Estimated by a model fitted to DFT

Compound	Space group	Case	Functional	Remark	Result
ZnS	F-43m	Co migration by the interstitial mechanism, zinc-blende, charge -1	surrogate HSE06	-	migration barrier 0.7 eV
β-gallium sesquioxide	-	Mo$_\text{Ga}$–Ti$_\text{Ga}$ complex	estimated HSE06	-	binding energy E$_{b}$ (positive = bound) for Mo$_\text{Ga}^{×}$ + Ti$_\text{Ga}^{×}$ -> (Mo$_\text{Ga}$-Ti$_\text{Ga}$)$^{×}$ 0.05 eV
tetragonal strontium titanium trioxide	I4/mcm, tetragonal	Ge$_\text{Sr}$–N$_\text{O}$ complex	ML-estimated HSE06	-	binding energy E$_{b}$ (positive = bound) for E$_{F}$ at the CBM 0.25 eV
bixbyite diindium trioxide	Ia$\bar{3}$, cubic	Ga$_\text{In}$–I$_\text{O}$ complex	ML-predicted HSE06	-	binding energy E$_{b}$ (positive = bound) for Ga$_\text{In}^{•}$ + I$_\text{O}^{•••}$ + h⁺ -> (Ga$_\text{In}$-I$_\text{O}$)$^{•••••}$ 0.63 eV
θ-Al2O3	C2/m	Si on Al's site next to interstitial C	surrogate HSE06	-	binding energy E$_{b}$ (positive = bound) for Si$_\text{Al}^{•}$ + C$_\text{i}$′′ -> (Si$_\text{Al}$-C$_\text{i}$)′ 1.89 eV
aluminium nitride (AlN)	-	V$_\text{N}$-mediated As$_\text{N}$ diffusion, 1- charge state	ML-estimated r2SCAN	-	migration barrier 4.99 eV
2H-WS2	P63/mmc	Re on W's site next to interstitial K	surrogate HSE06	-	binding energy E$_{b}$ (positive = bound) for Re$_\text{W}$′ + K$_\text{i}^{•}$ -> (Re$_\text{W}$-K$_\text{i}$)$^{×}$ 0.46 eV
gallium monophosphide (GaP)	-	Al$_\text{Ga}$–Be$_\text{Ga}$ complex	estimated HSE06	-	binding energy E$_{b}$ (positive = bound) for E$_{F}$ at the VBM 0.01 eV
β-trisilicon tetranitride	P6$_{3}$/m, hexagonal	V$_\text{N}$–Li$_\text{i}$ complex	ML-estimated HSE06	-	binding energy E$_{b}$ (positive = bound) for V$_\text{N}^{•}$ + Li$_\text{i}^{•}$ -> (V$_\text{N}$-Li$_\text{i}$)$^{••}$ -0.18 eV
monoclinic hafnium(IV) oxide	P2$_{1}$/c, monoclinic	Cr$_\text{i}$–H$_\text{i}$ complex	ML-predicted HSE06	shallow levels aren't counted	transition level (+5/+4) above E$_{v}$ 0.9 eV
zinc-blende carborundum	-	Al$_\text{Si}$–Li$_\text{C}$ complex	ML-HSE06	shallow levels aren't counted	double donor level (+2/+1) above E$_{v}$ 0.44 eV
low quartz (silicon(IV) oxide)	-	K$_\text{i}$–Na$_\text{i}$ complex	estimated HSE06	shallow levels aren't counted	transition level (+2/0) above E$_{v}$ 5.13 eV
orthorhombic disilicon dinitride oxide	Cmc2$_{1}$, orthorhombic	Ti$_\text{i}$ diffusion, 1+ charge state	surrogate r2SCAN	-	migration barrier 0.82 eV
C-type scandium sesquioxide	-	P$_\text{O}$–Zr$_\text{Sc}$ complex	ML-HSE06	-	binding energy E$_{b}$ (positive = bound) for P$_\text{O}^{•••••••}$ + Zr$_\text{Sc}^{•}$ -> (P$_\text{O}$-Zr$_\text{Sc}$)$^{••••••••}$ -1.48 eV
zinc-blende Si$_{0.5}$Ge$_{0.5}$	-	Be$_\text{Ge}$–V$_\text{Si}$ complex, ordered arrangement of the alloy atoms	ML-estimated HSE06	-	binding energy E$_{b}$ (positive = bound) for Be$_\text{Ge}$′′ + V$_\text{Si}^{•}$ + h⁺ -> (Be$_\text{Ge}$-V$_\text{Si}$)$^{×}$ 1.35 eV
fluorite ceric oxide	-	C$_\text{O}$–Cu$_\text{i}$ complex	ML-HSE06	-	binding energy E$_{b}$ (positive = bound) for C$_\text{O}^{×}$ + Cu$_\text{i}^{•}$ -> (C$_\text{O}$-Cu$_\text{i}$)$^{•}$ 1.04 eV